# ML estimates for possibly hypothetical materials (not calculations)

At the ML-r²SCAN+rVV10 level, orthorhombic Ca2Sn(100) on cubic KBr(100) (remark: this method failed a lab check) shows an ideal work of separation (W_sep) of 0.4 J/m².
At the ML-r²SCAN+rVV10 level, D03 LaMg3(100) on cubic Ge(111) (remark: this method failed a lab check) shows an ideal work of separation (W_sep) of 2.3 J/m².
At the ML-r²SCAN+rVV10 level, α-V2C(010) on rock-salt KH(110) (remark: this method failed a lab check) shows an ideal work of separation (W_sep) of 1.5 J/m².
According to ML-r²SCAN+rVV10, R-3m PdCoO2(01-12) on R-3c LaAlO3(11-20) (remark: this method failed a lab check) has an ideal work of separation (W_sep) of 1.3 J/m².
At the ML-r²SCAN+rVV10 level, P63/mmc PtSb(10-11) on Fd-3m Ge(110) (remark: this method failed a lab check) shows an ideal work of separation (W_sep) of 2.0 J/m².
According to ML-r²SCAN+rVV10, orthorhombic ZrPtGe(100) on cubic BeS(110) (remark: this method failed a lab check) has an ideal work of separation (W_sep) of 1.7 J/m².
According to ML-r²SCAN+rVV10, cubic LaP(100) on trigonal CaSb2O6(10-12) (remark: this method failed a lab check) has an ideal work of separation (W_sep) of 1.3 J/m².
At the ML-r²SCAN+rVV10 level, cubic LaS(100) on ZrSi2-type HfGe2(010) (remark: this method failed a lab check) shows an ideal work of separation (W_sep) of 1.9 J/m².
According to ML-r²SCAN+rVV10, Im-3m Nb(110) on I41/amd BaCu2O2(001) (remark: this method failed a lab check) has an ideal work of separation (W_sep) of 2.3 J/m².
At the ML-r²SCAN+rVV10 level, cubic RbCl(110) on cubic ZnS(100), fit 2 (remark: this method failed a lab check) shows an ideal work of separation (W_sep) of 0.4 J/m².
At the ML-r²SCAN+rVV10 level, anti-PbCl2-type Cs2S(100) on tetragonal BaTiO3(110) (remark: this method failed a lab check) shows an ideal work of separation (W_sep) of 0.4 J/m².
At the ML-r²SCAN+rVV10 level, hexagonal GaS(0001) on rhombohedral KErTe2(10-14) (remark: this method failed a lab check) shows an ideal work of separation (W_sep) of 0.2 J/m².
At the ML-r²SCAN+rVV10 level, cubic C(111) on cubic ScF3(100), fit 2 (remark: this method failed a lab check) shows an ideal work of separation (W_sep) of 0.8 J/m².
At the ML-r²SCAN+rVV10 level, orthorhombic CoAsS(120) on cubic BaZrO3(100), fit 4 (remark: this method failed a lab check) shows an ideal work of separation (W_sep) of 0.7 J/m².
According to ML-r²SCAN+rVV10, cubic YZn(111) on cubic BeS(111)B (remark: this method failed a lab check) has an ideal work of separation (W_sep) of 2.1 J/m².
According to ML-r²SCAN+rVV10, trigonal ZrTe2(0001) on orthorhombic Co2Si(001) (remark: this method failed a lab check) has an ideal work of separation (W_sep) of 1.1 J/m².
At the ML-r²SCAN+rVV10 level, orthorhombic SrNbO3(100) on TiSi2-type RuAl2(001) (remark: this method failed a lab check) shows an ideal work of separation (W_sep) of 2.3 J/m².
According to ML-r²SCAN+rVV10, hexagonal Y5Ge3(10-10) on hexagonal MoSe2(0001) (remark: this method failed a lab check) has an ideal work of separation (W_sep) of 1.3 J/m².
At the ML-r²SCAN+rVV10 level, R-3m RbDyS2(10-11) on I-42d CuAlS2(101), fit 2 (remark: this method failed a lab check) shows an ideal work of separation (W_sep) of 0.7 J/m².
At the ML-r²SCAN+rVV10 level, bcc Nb(100) on hexagonal InN(10-10), fit 3 (remark: this method failed a lab check) shows an ideal work of separation (W_sep) of 3.5 J/m².
At the ML-r²SCAN+rVV10 level, C15 LuIr2(111) on tetragonal Ba4Sb2O(001) (remark: this method failed a lab check) shows an ideal work of separation (W_sep) of 1.7 J/m².
At the ML-r²SCAN+rVV10 level, cubic BaNbO3(100) on rhombohedral Ni3Se2(10-11) (remark: this method failed a lab check) shows an ideal work of separation (W_sep) of 1.4 J/m².
At the ML-r²SCAN+rVV10 level, monoclinic SrBi2O4(100) on trigonal MgAl2C2(0001) (remark: this method failed a lab check) shows an ideal work of separation (W_sep) of 0.5 J/m².
According to ML-r²SCAN+rVV10, P3121 Se(10-10) on I-42m Cu2CdSiTe4(001) (remark: this method failed a lab check) has an ideal work of separation (W_sep) of 0.3 J/m².